Machine-learning estimates, not calculations

We ran ML-r2SCAN+rVV10 on hexagonal Hf₅Si₃(101̄0) deposited on rock-salt mercury polonide (110) and found that its separation work is 2.8 J/m^2.